Estimates from a network trained on simulations (not calculations)

| formula | symmetry | functional | estimated band gap [eV] |
|---|---|---|---|
| ZrNi2F3 | Cmmm | ML-DFT-r2SCAN | 0.00 |